# Machine-learning estimates for possibly hypothetical materials (not calculations)

As4Na6O16Zn3 (space group I-43d, No. 220) by ML-hybrid DFT (HSE06) → estimated least direct gap with spin-orbit coupling 4.81 eV
Ag2YAlTe4 (space group I-4) by ML-hybrid DFT (HSE06) → estimated least direct gap with spin-orbit coupling 2.26 eV
AgKLa2O4 (space group Cmcm, No. 63) by ML-hybrid DFT (HSE06) → estimated least direct gap with spin-orbit coupling 3.88 eV
AcAs4PaSr2 (space group P2/m, No. 10) by ML-hybrid DFT (HSE06) → estimated least direct gap with spin-orbit coupling 0.80 eV
YBiO2S (space group P21/m) by ML-hybrid DFT (HSE06) → estimated least direct gap with spin-orbit coupling 3.32 eV
Cu3NaSe2 (space group P-3m1, No. 164) by ML-r²SCAN+rVV10 → estimated least direct gap with spin-orbit coupling 1.34 eV
Sc2Se6Te (space group P212121, No. 19) by ML-hybrid DFT (HSE06) → estimated least direct gap with spin-orbit coupling 1.00 eV
Cs4CuNiSe2 (space group C2/m, No. 12) by ML-r²SCAN+rVV10 → estimated least direct gap with spin-orbit coupling 0.72 eV
Ca2O6V (space group P42/mnm, No. 136) by ML-DFT (r2SCAN) → estimated least direct gap with spin-orbit coupling 0.81 eV
AuBiCs2I12PbSn (space group P2/c, No. 13) by ML-hybrid DFT (HSE06) → estimated least direct gap with spin-orbit coupling 1.60 eV
LiNiScSn (space group P-1, No. 2) by ML-hybrid DFT (HSE06) → estimated least direct gap with spin-orbit coupling 0.82 eV
AuCs4Li3Po3 (space group P-1, No. 2) by ML-hybrid DFT (HSE06) → estimated least direct gap with spin-orbit coupling 1.64 eV
F7Mo3O8V (space group P2/m, No. 10) by ML-hybrid DFT (HSE06) → estimated least direct gap with spin-orbit coupling 3.65 eV
Ba2Ti4O9F2 (space group C2/m) by ML-hybrid DFT (HSE06) → estimated least direct gap with spin-orbit coupling 4.21 eV
Cs2PdF4 (space group Imma) by ML-DFT (r2SCAN) → estimated least direct gap with spin-orbit coupling 1.95 eV
molybdenum difluoride dioxide (space group Pmc21, No. 26) by ML-hybrid DFT (HSE06) → estimated least direct gap with spin-orbit coupling 4.51 eV
C12H9I2N3Pb (space group Cc, No. 9) by ML-r²SCAN+rVV10 → estimated least direct gap with spin-orbit coupling 1.75 eV
Mo3Se18Sr2V4 (space group C2/c, No. 15) by ML-DFT (r2SCAN) → estimated least direct gap with spin-orbit coupling 0.59 eV
Ba2Ge5N8 (space group Pmn21, No. 31) by ML-hybrid DFT (HSE06) → estimated least direct gap with spin-orbit coupling 3.43 eV
LiRbTe2Zn (space group I-4m2, No. 119) by ML-r²SCAN+rVV10 → estimated least direct gap with spin-orbit coupling 1.84 eV
Ag2As6Ba2Si3 (space group P2221, No. 17) by ML-GW (G0W0@r²SCAN) → estimated least direct gap with spin-orbit coupling 1.12 eV
ClH3O3Zn2 (space group Pnma, No. 62) by ML-hybrid DFT (HSE06) → estimated least direct gap with spin-orbit coupling 4.96 eV
F7Li4Rh (space group F-43m, No. 216) by ML-hybrid DFT (HSE06) → estimated least direct gap with spin-orbit coupling 4.23 eV
strontium chromate (space group Pnma, No. 62) by ML-GW (G0W0@r²SCAN) → estimated least direct gap with spin-orbit coupling 5.14 eV
AgO8RbRe2 (space group C2/m, No. 12) by ML-hybrid DFT (HSE06) → estimated least direct gap with spin-orbit coupling 4.32 eV
ordered Rb0.4Li0.6F (space group Cmc21, No. 36) by ML-DFT (r2SCAN) → estimated least direct gap with spin-orbit coupling 7.21 eV
Au2O8PV (space group F222, No. 22) by ML-hybrid DFT (HSE06) → estimated least direct gap with spin-orbit coupling 3.08 eV
Cl5RbSrTl2 (space group Immm, No. 71) by ML-r²SCAN+rVV10 → estimated least direct gap with spin-orbit coupling 3.81 eV
Cs3Rb2KI6 (space group C2/m) by ML-r²SCAN+rVV10 → estimated least direct gap with spin-orbit coupling 4.15 eV
Er2Te4O11 (space group P-1) by ML-hybrid DFT (HSE06) (remark: 4f levels left out) → estimated least direct gap with spin-orbit coupling 4.52 eV
LaS7Sn2Tl2 (space group C2/m, No. 12) by ML-r²SCAN+rVV10 → estimated least direct gap with spin-orbit coupling 1.22 eV
AlLi2N2O2Ti (space group P-1, No. 2) by ML-hybrid DFT (HSE06) → estimated least direct gap with spin-orbit coupling 2.61 eV